Machine-learning estimates for possibly hypothetical materials (not simulated directly).

We ran ML-r2SCAN meta-GGA on Mn26Ru4Pt9Rh3 in Pm-3m and found that its intraband plasma frequency is 2.65 eV.

When Ti$_{12}$Cu$_3$Si$_4$Ni$_9$Ge$_8$ in P4mm, tetragonal is calculated with ML-r2SCAN meta-GGA, the G-modulus is 91 GPa.

We ran ML-r²SCAN+rVV10 with HSE06 band edges on orthorhombic SrCaSi(001) covered by cubic RbCaF$_3$(100) and found that its valence band offset (film relative to the substrate) is -6.98 eV.

We ran ML-r2SCAN meta-GGA on intermetallic Sr$_4$IrZn$_3$ in P2, monoclinic and found that its intraband plasma frequency is 2.52 eV.

When ScLaTeO$_6$ in P$\bar{3}$1c, trigonal is calculated with ML-r2SCAN meta-GGA, the electronic dielectric constant is 3.76.

When the (001) surface of AlH5 in P2/m (from the bulk band edges) is calculated with ML-r²SCAN+rVV10, the valence band maximum below the vacuum level is 6.70 eV.

When Mg$_3$Ge$_2$Nb$_2$O$_{12}$ in Pn$\bar{3}$, cubic is calculated with ML-r²SCAN+U, the G-modulus is 112 GPa.

We ran ML-r²SCAN+rVV10 on two-layer HgCl$_2$ (remark: this method failed a lab check) and found that its separation energy per unit area is 0.275 J m⁻².